Approximate values from a learned model for possibly hypothetical materials (not calculations).

mercury chromium sulfide (HgCr<sub>2</sub>S<sub>4</sub>) [C2/m, #12]
functional: ML-r²SCAN
predicted energy band gap: 0.9 eV

BeMgSi<sub>2</sub>As<sub>4</sub> [I-4, #82]
functional: ML-r²SCAN
optical permittivity ε<sub>opt</sub>: 10

Bi<sub>4</sub>Zn<sub>3</sub>Sb<sub>2</sub> [P-1, #2], antimony–zinc anti-site defect pair, charge: 0
functional: ML-r²SCAN
swap energy ΔE<sub>swap</sub> for two nearby atoms: 1.0 eV

ordered Sr<sub>0.5</sub>Ca<sub>0.5</sub>Si<sub>3</sub> [R-3m, #166], neutral Ca vacancy, Ca-rich
functional: ML-r²SCAN
formation enthalpy: 2.5 eV

Pb<sub>2</sub>SnMn<sub>6</sub>Mg<sub>3</sub>S<sub>12</sub> [P2<sub>1</sub>/m, #11], temperature: 300
functional: ML-r²SCAN+rVV10
direction-averaged phonon thermal conductivity of the isotopically pure crystal at room temperature from the Boltzmann transport equation with r2SCAN: 1.0 W m⁻¹ K⁻¹

Sc2InTe [P63/mmc]
functional: ML-r²SCAN
plasma energy ħω_p (r2SCAN): 3.0 eV

B<sub>25</sub>C<sub>6</sub>N<sub>25</sub> [Imm2, #44]
functional: ML-r²SCAN
remark: without LO-TO splitting
highest optical phonon frequency at Γ: 1533 cm^-1

junction between Ge<sub>0.90625</sub>Si<sub>0.09375</sub> and GaAs on a (001) InP substrate
functional: ML-HSE06 + SOC
remark: this method failed a lab check
valence band offset (Si<sub>0.09375</sub>Ge<sub>0.90625</sub> relative to GaAs): 0.5 eV